Estimates for ideal, clean interfaces

Formula & Functional & Remark & Result \\
\hline
tetragonal Ti₅Se₄(110)/monoclinic HfO₂(101̄) & ML-predicted r2SCAN+rVV10 & this method failed a lab check: work of separation & interface separation energy 1.23 J/m2 \\
cubic PbSe(100)/tetragonal Cu₂CdSnTe₄(001) & ML-predicted r2SCAN+rVV10 & - & interface separation energy 0.48 J/m2 \\
P63/mmc Be(0001) on F-43m ErNiSb(110) & ML-predicted r2SCAN+rVV10 & this method failed a lab check: work of separation & interface separation energy 2.25 J/m2 \\
hexagonal TiB₂(0001)/tetragonal CuAl₂(101) & ML-predicted r2SCAN+rVV10 & - & interface separation energy 4.05 J/m2 \\
tetragonal HfH₂(112)/hexagonal WS₂(0001) & ML-predicted r2SCAN+rVV10 & this method failed a lab check: work of separation & interface separation energy 1.03 J/m2 \\
P6422 TaSi2(0001) on Cmcm LaRh(010) & ML-predicted r2SCAN+rVV10 & - & interface separation energy 2.67 J/m2 \\
tetragonal Dy₂O₂Te(103)/monoclinic MgGeO₃(110) & ML-predicted r2SCAN+rVV10 & - & interface separation energy 1.08 J/m2 \\
cubic RbAu(110)/tetragonal HfO₂(100) & ML-predicted r2SCAN+rVV10 & - & interface separation energy 0.7 J/m2 \\
rhombohedral Bi(011̄2)/tetragonal HgCdTe₂(100) [zincblende (110)] & ML-predicted r2SCAN+rVV10 & this method failed a lab check: work of separation & interface separation energy 0.39 J/m2 \\
orthorhombic Sr₂Ge(001)/rhombohedral NaTmS₂(101̄4) & ML-predicted r2SCAN+rVV10 & - & interface separation energy 0.86 J/m2 \\
tetragonal Ni₃P(110)/rhombohedral ZnGeO₃(0001) & ML-predicted r2SCAN+rVV10 & this method failed a lab check: work of separation & interface separation energy 0.94 J/m2 \\
Al(001) on a WSi-terminated W₅Si₃(110) (W5Si3 type) substrate & ML-predicted r2SCAN+rVV10 & this method has passed no lab check, and failed one on pairs that react & work of interfacial separation per unit area 3.68 J/m2 \\
I-4 ZnAl2Te4(100) on Pa-3 RuSe2(100) & ML-predicted r2SCAN+rVV10 & - & interface separation energy 0.63 J/m2 \\
tetragonal Sr₄As₂O(001)/orthorhombic Sr₂SnS₄(010) & ML-predicted r2SCAN+rVV10 & - & interface separation energy 0.86 J/m2 \\
orthorhombic CaBr₂(010)/rhombohedral RbIO₃(112̄0) & ML-predicted r2SCAN+rVV10 & - & interface separation energy 0.68 J/m2 \\
tetragonal TiAl₃(112)/cubic YB₁₂(110) & ML-predicted r2SCAN+rVV10 & - & interface separation energy 3.7 J/m2 \\
rhombohedral LaCuO₃(011̄2)/orthorhombic GdScO₃(001) & ML-predicted r2SCAN+rVV10 & this method failed a lab check: work of separation & interface separation energy 2.82 J/m2 \\
hexagonal WC(101̄1)/orthorhombic YGe(001) & ML-predicted r2SCAN+rVV10 & - & interface separation energy 2.77 J/m2 \\
Pnma FeB(001) on Immm CsO(010) & ML-predicted r2SCAN+rVV10 & this method failed a lab check: work of separation & interface separation energy 0.48 J/m2 \\
orthorhombic BiTaO₄(010)/orthorhombic CdP₂(100) & ML-predicted r2SCAN+rVV10 & - & interface separation energy 0.77 J/m2 \\
monoclinic TaSb₂(101̄)/cubic TiIr₃(111) & ML-predicted r2SCAN+rVV10 & - & interface separation energy 2.47 J/m2 \\
cubic Cr₃Si(100)/hexagonal MgTe(101̄0) & ML-predicted r2SCAN+rVV10 & this method failed a lab check: work of separation & interface separation energy 1.38 J/m2 \\
F-43m NiMnSb(110) on P63mc CdS(11-20) & ML-predicted r2SCAN+rVV10 & this method failed a lab check: work of separation & interface separation energy 0.94 J/m2 \\
cubic MgPd(111)/hexagonal WC(101̄1) & ML-predicted r2SCAN+rVV10 & - & interface separation energy 3.33 J/m2 \\
cubic LaRu₂(110)/hexagonal Ti₂GaN(0001) & ML-predicted r2SCAN+rVV10 & - & interface separation energy 4.58 J/m2 \\
cubic TiC(100)/cubic Ni(100) & ML-predicted r2SCAN+rVV10 & - & interface separation energy 3.59 J/m2 \\
P21/m TaSe3(10-1) on P63/mmc Zr2N2S(0001) & ML-predicted r2SCAN+rVV10 & this method failed a lab check: work of separation & interface separation energy 0.34 J/m2 \\
Pm-3m FeNi3(110) on P-62m TaN(10-10) & ML-predicted r2SCAN+rVV10 & - & interface separation energy 4.01 J/m2 \\
orthorhombic CuSe₂(010)/rhombohedral Al₆Ge₅(101̄1) & ML-predicted r2SCAN+rVV10 & this method failed a lab check: work of separation & interface separation energy 1.38 J/m2 \\
monoclinic CuAl(101̄)/tetragonal Ca₃BN₃(110) & ML-predicted r2SCAN+rVV10 & this method failed a lab check: work of separation & interface separation energy 1.59 J/m2 \\
cubic Ag(111)/rhombohedral NdAlO₃(0001) & ML-predicted r2SCAN+rVV10 & this method failed a lab check: work of separation & interface separation energy 0.67 J/m2 \\
Ir(001) on a WSi-terminated W₅Si₃(110) (W5Si3 type) substrate & ML-predicted r2SCAN+rVV10 & this method has passed no lab check, and failed one on pairs that react & work of interfacial separation per unit area 5.81 J/m2 \\